Surrogate-model predictions

rhombohedral LaAlO3, Mn at an interstitial site and the H interstitial side by side by estimated HSE06 → binding energy for E_F pinned at mid-gap 0.2 eV
beta-Si3N4, I_N substitutional defect paired with a single C atom replacing N at nearest-neighbour distance by surrogate HSE06 → fixed-charge binding energy for C_N(+1) + I_N(+2) → C_N–I_N(+3) -0.49 eV
wurtzite GaN, single Ta atom replacing Ga with one Cl atom in an interstitial position as its nearest neighbour by estimated HSE06 → defect-pair binding energy for Ta_Ga(+1) + Cl_i(0) → Ta_Ga–Cl_i(+1) 1.35 eV
beta-Ga2O3 [C2/m], interstitial O beside a Li atom occupying a Ga site by ML-predicted HSE06 → binding energy of the complex formed via Li_Ga(-1) + O_i(0) → Li_Ga–O_i(-1) 1.59 eV
diamond cubic Si [Fd-3m], vanadium interstitial complexed with the vacancy by ML-estimated HSE06 → pairing energy (> 0 is attractive) for neutral defects 3.05 eV
zinc-blende BAs, Ba on the B site paired with Be substituting for B by ML-HSE06 → equilibrium binding energy at the conduction band's bottom -0.3 eV
zinc-blende GaAs [F-43m], vacancy on the As sublattice with the I_As substitutional defect as its nearest neighbour by estimated HSE06 → equilibrium binding energy at the valence band's top -0.24 eV
tungstenite (WS2) [P63/mmc], complex of carbon on the sulfur site and silicon in place of one sulfur atom by ML-HSE06 → pair binding energy (C_S(-1) + Si_S(0) → C_S–Si_S(-1)) 1 eV
zircon-type HfSiO4, In substituting for Hf paired with Y in place of one Si atom by surrogate HSE06 → binding energy of the -1 complex 0.37 eV
monoclinic ZrO2, nearest-neighbor pair of silicon in place of one zirconium atom and substitutional aluminum on the zirconium sublattice by ML-HSE06 → binding energy associated with Al_Zr(0) + Si_Zr(0) → Al_Zr–Si_Zr(0) 0.79 eV
zinc-blende InP [F-43m], interstitial Fe next to interstitial Fe by surrogate HSE06 → binding energy (positive if they attract) (Fe_i(0) + Fe_i(+1) → Fe_i–Fe_i(+1)) 0.35 eV
bulk 2H-WSe2, substitutional Zn on the W site next to one Ga atom in place of a host W atom by ML-HSE06 → complex binding energy with E_F at the valence band's top 0.72 eV